Wherever a method is named below, the value is a machine-learned estimate of what it would give, not a calculation or measurement. Some random noise has been added.

The ML-HSE06 value of the neutral-pair binding energy for an interstitial Pd atom and an extra Ni atom between lattice sites on neighbouring sites in CdTe (F-43m) is 0.7 eV.
Modelling an overlayer of Sn(100) on W5Si3-type Mo5Si3(101) with 13.5 Cl atoms per square nanometre at the buried interface (remark: this method has passed no lab check, and failed one on pairs that react) with ML-r2SCAN+rVV10, one finds that the work of separation (relaxed, with the impurity staying on whichever surface gives the lower energy) is 1.3 J/m².
In the ML-HSE06 description of a defect pair in Ge (Fd-3m) with a substitutional Nb atom next to a single P atom replacing Ge, the neutral complex binding energy is 1.3 eV.
Method: ML-HSE06; property: defect-pair binding energy (all species neutral, positive for attraction); structure: the 1NN complex of a single Mn interstitial with H at an interstitial site in SnO2; value: about 0.3 eV.
The ML-r2SCAN prediction for the bulk-to-interface segregation energy of the N_i defect at the interface of Si(111) with an overlayer of ScRu (remark: an idealized interface) is about -2.16 eV.
Modelling AgMg(110) bonded to TiSi-ended Ti5Si3(10-11) (Mn5Si3 structure) with F at an areal density of 9.0 nm^-2 in between (remark: this method has passed no lab check, and failed one on pairs that react) with ML-r2SCAN+rVV10, one finds that the interfacial work of separation (both surfaces relaxed, impurity retained by the one that binds it more strongly) is about 1.5 J/m2.
At the ML-r2SCAN level, the segregation energy (negative when the best interface site is more stable than a site inside the semiconductor) for an interface between PdGe and Ge(111) containing the Al_Ge substitutional defect (remark: an idealized interface) is -1.2 eV.
